| crystal | space group | system | theory | remark | result |
|---|---|---|---|---|---|
| PrNi5B2 | Immm, orthorhombic | - | ML-r²SCAN | - | longitudinal wave velocity 5.90 km s⁻¹ |
| Y4Ni2InPt4 | P-3m1, trigonal | - | ML-r²SCAN | - | reflectivity (450 nm) 50.0 % |
| ordered Ga0.75Al0.25P | I-42m, tetragonal | Si substituting for Ga (Si_Ga) | ML-HSE | further charges may be stable | donor ionization energy (+1/0) 0.07 eV |
| Ca2MgMoO6 | P21/c, monoclinic | - | ML-r²SCAN | - | largest phonon band gap 75 cm^-1 |